Estimated by a model fitted to DFT

crystal	system	method	remark	result
wurtzite AlN	Li on Al's site next to Na on Al's site	estimated HSE06	shallow levels aren't counted	E(0/-1) − E_VBM 1.58 eV
germanium	Cl on the Ge sublattice paired with a single Sb atom replacing Ge at nearest-neighbour distance	ML-HSE06	shallow levels aren't counted	(+1/0) level measured from the valence band maximum 0.46 eV
polar orthorhombic HfO2	complex of F on the O site and a C interstitial	ML-estimated HSE06	shallow levels aren't counted	transition level for +1/-1 relative to the VBM 3.47 eV
diamond	1NN complex of an interstitial Mn atom with a single Mo atom replacing C	estimated HSE06	shallow levels aren't counted	+3/+2 ionization level above the VBM 0.8 eV